Estimates for ideal, clean interfaces

Task: estimate the ML-estimated r²SCAN+rVV10 result for tetragonal YSi$_2$(103) grown on Ir(110).
Answer: interfacial work of separation 4.58 J/m^2

Q: What does ML-estimated r²SCAN+rVV10 give for Y$_3$Ge$_4$(001) grown on hexagonal Si$_3$N$_4$(10$\bar{1}$0) (remark: this method failed a lab check: work of separation)?
A: The interfacial work of separation is 2.34 J/m^2.

Task: estimate the ML-estimated r²SCAN+rVV10 result for ZrMo$_2$(100) grown on Ru$_7$B$_3$(0001).
Answer: interfacial work of separation 5.23 J/m^2

Task: estimate the ML-estimated r²SCAN+rVV10 result for NbB$_2$(10$\bar{1}$1) grown on GaP(110) (remark: this method failed a lab check: work of separation).
Answer: interfacial work of separation 1.45 J/m^2

Q: What does ML-estimated r²SCAN+rVV10 give for NiTe$_2$(0001) grown on V$_3$S(110)?
A: The interfacial work of separation is 1.72 J/m^2.

Q: What does ML-estimated r²SCAN+rVV10 give for Ti$_2$N(110) grown on NbP(103)?
A: The interfacial work of separation is 3.72 J/m^2.

Q: What does ML-estimated r²SCAN+rVV10 give for In(101) grown on BP(111)B (remark: this method failed a lab check: work of separation)?
A: The interfacial work of separation is 1.53 J/m^2.

Q: What does ML-estimated r²SCAN+rVV10 give for P21/c Ca3WO6(10-1) on Fd-3m Mg2GeO4(110)?
A: The interfacial work of separation is 2.95 J/m^2.

Q: What does ML-estimated r²SCAN+rVV10 give for F-43m CdTe(100) on Pnma BaCeO3(010)?
A: The interfacial work of separation is 0.85 J/m^2.

Task: estimate the ML-estimated r²SCAN+rVV10 result for a Ba(110) coating on V$_2$O$_5$(001) (shcherbinaite structure) (remark: this method failed a lab check: a work of adhesion's change between two substrates).
Answer: interfacial work of separation 2.81 J/m^2

Q: What does ML-estimated r²SCAN+rVV10 give for NiSb(10$\bar{1}$1) grown on V$_3$Si(110)?
A: The interfacial work of separation is 4.12 J/m^2.

Task: estimate the ML-estimated r²SCAN+rVV10 result for NaTmS$_2$(10$\bar{1}$4) grown on KNbO$_3$(100).
Answer: interfacial work of separation 0.47 J/m^2

Q: What does ML-estimated r²SCAN+rVV10 give for Ti$_3$Se$_4$(10$\bar{1}$0) grown on SmRh(100)?
A: The interfacial work of separation is 2.36 J/m^2.

Q: What does ML-estimated r²SCAN+rVV10 give for TiIr$_3$(110) grown on CuGaS$_2$(101) (remark: this method failed a lab check: work of separation)?
A: The interfacial work of separation is 2.27 J/m^2.

Q: What does ML-estimated r²SCAN+rVV10 give for Li$_2$PdO$_2$(001) grown on Mg$_3$Nb$_6$O$_{11}$(10$\bar{1}$0)?
A: The interfacial work of separation is 1.39 J/m^2.

Q: What does ML-estimated r²SCAN+rVV10 give for HfC(100) grown on monoclinic MoO$_2$(010)?
A: The interfacial work of separation is 1.26 J/m^2.